Estimates, from a fitted model

SrH4MoO6 is described by an ML-estimated shear modulus of 16.9 gigapascals.